Surrogate-model predictions

With surrogate HSE06 hybrid DFT, we obtain for the C-Fe pair (C_As–Fe_Ga) in gallium monoarsenide (GaAs) an association energy (isolated defects minus complex) for (C_As–Fe_Ga)²⁻ from C_As¹⁻ + Fe_Ga¹⁻ of -0.43 eV.
Calculations on the vacancy-Be pair (V_Hf–Be_i) in monoclinic hafnium(IV) oxide [P21/c] with estimated HSE06 hybrid DFT yield an association energy (isolated defects minus complex) for (V_Hf–Be_i)¹⁺ from V_Hf¹⁻ + Be_i²⁺ of 2.73 eV.